ML estimates for possibly hypothetical materials.

We ran ML-r²SCAN on Al at infinite dilution in Ge (space group P63/mmc) and found that its solution energy relative to the elemental solute is 0.24 eV.
When Li2Hf12O25 (space group P1) is calculated with ML-GW (G0W0 from r2SCAN), the predicted energy gap is 6.59 eV.
We ran ML-r2SCAN+rVV10 with HSE06 band edges on a MoTe2(001) (P21/m)/BeS(100) (F-43m) stack, fit 2 (remark: this method failed a lab check) and found that its Schottky barrier to the conduction band is 2.91 eV.
When the La5As2O10Cl(20-3) surface (space group C2/m) is calculated with ML-r²SCAN, the surface energy γ is 0.61 J/m².
When a BaZr0.75Ti0.25O3/LaScO3 heterostructure, strained to KTaO3 (001) is calculated with an ML model of a dielectric-dependent hybrid + SOC (remark: this method failed a lab check), the conduction band lineup (second layer measured from the first layer) is 2.07 eV.
We ran ML-r²SCAN on NaBe2GaO4 (space group I-42m) and found that its total (electronic + ionic) dielectric constant is 7.5.
We ran ML-r²SCAN on a solid solution of zirconium in silver at a temperature of 900 K and found that its intergranular segregation free energy is -0.12 eV.
When amorphous Si85Sc15 oxide is calculated with ML-HSE (remark: a learned potential made the glass), the predicted E_gap (incl. tail states) is 5.90 eV.
We ran ML-HSE on K2TeO3 (space group P-3) and found that its total (electronic + ionic) dielectric constant is 7.0.
We ran ML-r2SCAN+rVV10 with HSE06 band edges on a Ca(100) (Fm-3m)/Dy2O3(110) (Ia-3) stack (remark: this method failed a lab check; 4f levels left out) and found that its Schottky barrier to the conduction band is 0.74 eV.
When Cs5TlFe4Cl16 (space group P-1) is calculated with ML-r2SCAN+U+rVV10, the hole mass is 22.6 m_e.
When K2W2O7 (space group Ima2) is calculated with ML-r²SCAN, the total (electronic + ionic) dielectric constant is 26.4.
When Li5BTeO7 (space group Pmm2) is calculated with ML-r²SCAN, the bulk modulus is 91 GPa.
We ran ML-r2SCAN+rVV10 on a RuAl(110)/Ti-terminated Ti2SnC(0001) stack (remark: this method failed a lab check) and found that its work of separation W_sep is 4.97 J/m².
When glassy niobium tellurium oxide (Nb0.88Te0.12O2.44) is calculated with ML-r²SCAN (remark: a learned potential made the glass), the ε(0) is 25.0.
When Li3Pa3Sn2S11 (space group C2) is calculated with ML-HSE, the predicted energy gap is 1.77 eV.
We ran ML-r2SCAN+rVV10 on bilayer CrPSe3 (remark: this method failed a lab check) and found that its ideal work of separation is 0.287 J/m².
We ran ML-r2SCAN with HSE06 band edges on a N_O center in Y36W5TeO72 (space group P-1) (growth conditions giving the lowest defect formation energy) (remark: further charges may be stable) and found that its defect formation energy E^f for a mid-gap Fermi level is 3.22 eV.
We ran ML-r2SCAN+rVV10 on Ti5S8 (space group Cm) and found that its formation enthalpy is -1.63 eV atom⁻¹.
We ran ML-r2SCAN+rVV10 on the (111) surface of In2Sn4Bi (space group Cmmm) and found that its surface energy γ is 0.49 J/m².
When a Se_Cl center in BiOCl (space group P4/nmm) is calculated with ML-r2SCAN+rVV10 with HSE06 band edges (remark: further charges may be stable), the (0/-) level relative to the valence band maximum is 1.34 eV.
When a dilute Mn solute in Sb (space group Fm-3m) is calculated with ML-r²SCAN, the solution energy relative to the elemental solute is 0.09 eV.
When HgF2(110) (Fm-3m) grown on ZnGeN2(100) (Pna21) is calculated with ML-r2SCAN+rVV10 (remark: this method failed a lab check), the work of separation W_sep is 2.10 J/m².
We ran ML-HSE on the YBiO3(010) surface (space group Pnma) (from the bulk band edges) and found that its valence band maximum below the vacuum level is 5.21 eV.
When SnGeP4S8 (space group Pc) is calculated with ML-r2SCAN+rVV10, the predicted energy gap is 2.20 eV.
When the molybdenum–rhodium anti-site defect pair in MoRh (space group Pmma) (charge: 0) is calculated with ML-r²SCAN, the defect formation energy E_form of a closely spaced antisite pair is 0.90 eV.
We ran ML-r²SCAN on the TlAg3Se2F12(0001) surface (space group R-3c) (from the bulk band edges) and found that its valence band maximum below the vacuum level is 6.41 eV.
When the (11-20) surface of K3CaBi3Te7 (space group R3m) is calculated with ML-r2SCAN+rVV10, the valence band maximum below the vacuum level is 4.63 eV.
We ran ML-r²SCAN on La2Ir3AgSn4 (space group P-4m2) and found that its shear modulus is 26.1 GPa.
We ran ML-GGA-PBEsol on NiCoS4 (space group P21/c) and found that its resistivity ρ at 300 K is 62 uOhm cm.
When Ta2CTeS (space group P3m1) is calculated with ML-r2SCAN+rVV10, the formation enthalpy is -0.82 eV atom⁻¹.
When Fe2CoB2 (space group P4/mbm) is calculated with ML-r²SCAN, the orientation-averaged linear expansion coefficient α(300 K) is 7.9 ppm/°C.